P42/mnm IrO2(101) on Fm-3m Li2O(111); ML-r²SCAN+rVV10 with HSE06 band edges (remark: this method failed a lab check); Schottky barrier height for electrons 4.47 eV
glassy 42.6Al2O3–45SiO2–12.4Sc2O3 (mol%); ML-r2SCAN (remark: a learned potential made the glass); energy of formation -3.15 eV atom⁻¹
Mg9Mn3Cu4 (space group P63mc, #186), (10-10) facet; ML-r2SCAN; E_vac − EF 3.61 eV
MgGaFe4Ir4 (space group P2/m, #10); ML-r2SCAN; ħω_p 3.84 eV
InP(110) [F-43m] covered by SnO(001) [P4/nmm]; ML-r²SCAN+rVV10 with HSE06 band edges; valence band discontinuity ΔEv (positive if higher in SnO) 0.62 eV
K3Ni2Te4 (space group Pnnm, #58), (021) facet; ML-r2SCAN; surface energy per unit area 0.23 J m-2
Mn3CdO4 (space group Cmmm, #65); ML-r²SCAN+U (remark: without LO-TO splitting); highest optical phonon frequency at Γ 480 cm⁻¹
Ba5Al2As6 (space group Pbam); ML-r²SCAN+rVV10; enthalpy of formation -1.19 eV atom⁻¹
YPdF7 (space group P21/c); ML-r2SCAN; high-frequency dielectric constant 2.85
glassy 81.7SrO–18.3B2O3 (mol%); ML-r²SCAN with HSE06's shift (remark: a learned potential made the glass; this method failed a lab check); predicted Eg (Tauc) 4.82 eV
Ni5Pd3 (space group Cmmm, #65), (221) facet; ML-RPBE; adsorption energy of OOH calculated with the RPBE functional 3.43 eV
Ba2SrTiS5 (space group P-1, #2); ML-HSE06; predicted band gap 2.40 eV
rock salt-type TaN(001) with a Ce(111) overlayer; ML-r²SCAN+rVV10 (remark: this method failed a lab check); work of separation 2.72 J m-2
Li3Zr13Nb2N14 (space group C2/m), (100) surface; ML-r2SCAN; E_vac − EF 2.60 eV
NaRhGeO4 (space group Imma, #74), vacancy on the germanium sublattice; ML-DD-RSH-CAM (remark: further charges may be stable); acceptor level (1-/0) above Ev 2.07 eV
Ca2S2O7 (space group P-3, #147); ML-r2SCAN; high-frequency dielectric constant 2.63
Y2Pt4CuSi3 (space group P-4m2, #115); ML-r2SCAN; predicted band gap 0.00 eV
K2CaAs2O7 (space group P21/c), (011) surface, from the bulk band edges; ML-r2SCAN; E_vac − E_VBM 5.96 eV
HfCuAl (space group Pnma, #62), (201) facet; ML-PBEsol; surface energy per unit area 2.13 J m-2
CdSiO3 (space group R-3, #148); ML-r²SCAN+U; bulk modulus 195 GPa
Ta-terminated tungsten carbide-type TaN(10−11) with a Pd(111) overlayer; ML-r²SCAN+rVV10 (remark: this method failed a lab check); work of separation 4.99 J m-2
VS4(010) [C2/c] on top of SrTiO3(100) [Pm-3m]; ML-r²SCAN+rVV10 (remark: this method failed a lab check); work of separation 0.42 J m-2
O2S (space group P63mc, #186), (10-12) facet; ML-RPBE; RPBE ΔE_ads(*H) 0.24 eV
amorphous SiO2/HfO2 with an oxide layer of 75% Ti and 25% Ce; ML-r2SCAN (remark: a learned potential made the glass; this method failed a lab check; the HfO2 is largely crystalline); ΔVth -0.299 V